Neural-network predictions (not simulated directly)

Calculations on rhombohedral ordered Sr0.25Ca0.75Pd2 [R3m, rhombohedral] with ML-r2SCAN yield an interband part of Im ε(ω) at a photon energy of 0.75 eV of 33.
With ML-r2SCAN, we obtain for orthorhombic Mg12Ta15Cr3Co6Ni2 [Pmm2, orthorhombic] an interband part of Im ε(ω) at a photon energy of 0.75 eV of 46.
Calculations on monoclinic ScAu8Co2 [C2/m, monoclinic] with ML-r2SCAN yield an interband part of Im ε(ω) at a photon energy of 0.75 eV of 57.
With ML-r2SCAN, we obtain for tetragonal TiV [I4/mmm, tetragonal] an interband part of Im ε(ω) at a photon energy of 0.75 eV of 42.